Approximate values from a learned model.

Crystal  Space group  System  Theory  Remark  Result
interface of GaAs1−xPx (x = 0.0625) with Al0.6875Ga0.3125As0.5Sb0.5 grown on InSb(001)  -  -  ML-HSE06 + spin-orbit coupling  this method failed a lab check  band offset VBM(GaAs0.9375P0.0625) − VBM(Al0.6875Ga0.3125As0.5Sb0.5) 0.24 eV
ZnInGaO4  R3m  Si on Ga's site  ML-r2SCAN with HSE06 band edges  further charges may be stable  (1+/0) charge transition level above the VBM 2.98 eV
triclinic SrSiO3  #2  Er at the Sr position (ErSr)  ML-r2SCAN with HSE06 band edges  further charges may be stable; 4f levels left out  (1+/0) charge transition level above the VBM 5.78 eV
K(110)/anatase-type TiO2(101) stack  -  -  ML-r2SCAN+rVV10  this method failed a lab check  work of separation (WoS) 1.01 J/m2
Ba2PtZn3Ge4  P-4m2  -  ML-r²SCAN  -  intraband plasma frequency 4.47 eV
GePr2O4  P21/c  -  ML-r²SCAN  -  effective hole mass 1.80 mₑ
V3Si on H-terminated diamond(001)  -  -  ML-r2SCAN with HSE06 band edges  this method failed a lab check  n-SBH 4.87 eV
monoclinic RuTaO4  #12  -  ML-r²SCAN  -  K0 231 GPa
Sr3Al2Pd3Pt  P1  -  ML-r²SCAN  -  predicted band-gap energy 0.00 eV
BePt3O6  Pca21  (131) surface  an ML model of the study of adsorption in HSE06 (starting from r2SCAN's structures)  -  E_ads(H) from HSE06 -1.81 eV
MnO(PO4)  C2/c  -  ML-r2SCAN+U  -  G-modulus 57 GPa
rhombohedral NaV3(SO4)2(OH)6  #166  -  ML-HSE06  -  electronic dielectric constant 2.96
amorphous InGeSe (atomic ratio In:Ge:Se = 5:20:75)  -  -  ML-r²SCAN  a learned potential made the glass  DC dielectric constant 9.0
monoclinic Y2WO6  #14  -  ML-r²SCAN  -  effective hole mass 6.5 mₑ
orthorhombic Ti3Co16Ni8  #51  -  ML-r²SCAN  -  G-modulus 94 GPa
Ru(0001)/Ti-ended Ti5Si3(0001) stack  -  -  ML-r2SCAN+rVV10  this method failed a lab check  work of separation (WoS) 4.52 J/m2
amorphous Zr24Sr8.5La4.4O63.1  -  -  ML-r2SCAN+rVV10  a learned potential made the glass  formation energy -3.62 eV per atom
single-layer antimonene in contact with TiC(100)  -  -  ML-r2SCAN+rVV10  -  unrelaxed separation energy per unit area 0.60 J/m2
Pd(111)/KCl(110) stack  -  -  ML-r2SCAN+rVV10  this method failed a lab check  work of separation (WoS) 0.61 J/m2
orthorhombic MgAl6SiAs8  #31  -  ML-r²SCAN  -  G-modulus 40.1 GPa
monoclinic SrZn2Sn2(112) slab  #11  -  ML-r²SCAN  -  surface energy γ 0.60 J/m2
monoclinic RhAuSi2  #11  -  ML-PBEsol  -  K0 165 GPa
orthorhombic LiYb2F7(010) slab  #35  -  ML-r²SCAN  -  ionization potential (IP) 7.78 eV
single-layer TiS3 in contact with Pb(110)  -  -  ML-r2SCAN+rVV10 with HSE06 band edges  this method failed a lab check  n-SBH 0.18 eV